Task: estimate the ML model of a dielectric-dependent hybrid+SOC result for the junction between La<sub>0.5</sub>Bi<sub>0.5</sub>Al<sub>0.75</sub>Sc<sub>0.25</sub>O<sub>3</sub> and CaTiO<sub>3</sub>, strained to K<sub>0.5</sub>Ag<sub>0.5</sub>TaO<sub>3</sub> (001) (remark: this method failed a lab check).
Answer: hole barrier from La<sub>0.5</sub>Bi<sub>0.5</sub>Al<sub>0.75</sub>Sc<sub>0.25</sub>O<sub>3</sub> into CaTiO<sub>3</sub> 0.21 eV